Rough figures, taken from calculations and perturbed at random.

Note on Hf on the La site paired with an O self-interstitial in hexagonal lanthanum oxide: metastable ε(1+/0) − Ev with approximate r²SCAN is 1.9 eV.
Entry for the interface of Al0.5Ga0.5As grown on (001) GaAs: approximate HSE06 conduction band offset ΔEc (positive if lower in GaAs) = about 0.30 eV.
Question: For the interface of CaxPb1−xSnO3 (x = 0.5) with LaGaO3, pseudomorphic on BaTiO3(001) (remark: this method failed a lab check: barrier for electrons), what is the conduction band offset ΔEc (positive if lower in Ca0.5Pb0.5SnO3) in approximate dielectric-dependent hybrid + spin-orbit coupling? Answer: 1.59 eV.
For the E(solute at interface) − E(solute in bulk GaAs) of an interstitial copper atom at the interface of In0.25Ga0.75As grown on (001)-oriented GaAs (1.56×10¹⁴ cm⁻²), approximate HSE06 yields about -0.1 eV.
For reference, the approximate HSE06 + spin-orbit coupling valence band offset ΔEv (positive if lower in In0.9375Ga0.0625As) for InP/In0.9375Ga0.0625As on InP(001) is about -0.7 eV.
In this work, the ΔΦBn for P in a void of the film (site 2, with 3 Zr and 3 Si as neighbours) at a contact of amorphous Zr0.50Si0.50 on Si, sample 2 at the approximate r2SCAN (VASP, relaxed) level is about 0.10 eV.
If you need the pairing energy (Cl(O)• + N(O)× ⇌ (Cl(O)–N(O))•, energy released on pairing) for Cl on the O site paired with N on the O site in β-gallium oxide (C2/m, #12), approximate HSE06 gives about -0.26 eV.
For the pairing energy (neutral defects, energy released on pairing) for Si on the La site paired with an O self-interstitial in hexagonal lanthanum oxide (P-3m1, #164), the approximate HSE06 value is 2.54 eV.
In approximate r2SCAN+rVV10 with HSE06 band edges, the ΦBn associated with CsCl-type LiTl(111) on top of cubic ZrO2(111) (remark: this method failed a lab check: a barrier's change between two metals on one substrate) is 0.46 eV.
With exchange and correlation described by approximate PBE0, the ε(2−/3−) − Ev for Ga on the Zr site paired with an O-site vacancy in monoclinic zirconia is 4.68 eV.
The approximate r2SCAN+rVV10 value of the work of separation for hexagonal AuSn(10-11) on top of tetragonal Ti4O5(001) is about 1.31 J m⁻².
The approximate r2SCAN with HSE06 band edges value of the ΦBp for Er3Si5 on In2AsP(110) (remark: this method failed a lab check: a barrier's change between two contacts on one III–V crystal; this method failed a lab check: a barrier's change between two nitrides or other such compounds on Si or Ge; 4f levels left out) is about 1.0 eV.
The approximate r²SCAN value of the pairing energy (Zr(Hf)× + O(i)× ⇌ (Zr(Hf)–O(i))×, energy released on pairing) for Zr on the Hf site paired with an O self-interstitial in baddeleyite-type hafnium oxide is about 0.15 eV.
For the minimum computed energy of the pair at 4.41 Å relative to the pair at its shortest separation (total charge -2) of N on O's site next to N on O's site in rutile GeO2 (P42/mnm), approximate r²SCAN yields about -0.01 eV.
For the E(solute at interface) − E(solute in bulk Si0.75Ge0.25) for Mg substituting for Ge or Si at the Si/Si0.75Ge0.25(001) interface (1.66×10¹⁴ cm⁻²) (remark: the alloy is an ordered stand-in), the approximate r²SCAN value is -0.09 eV.
Going by approximate r2SCAN+rVV10 with HSE06 band edges, the ΦBn for Fe(110) on HfO2(001) (baddeleyite structure) should be about 1.4 eV.
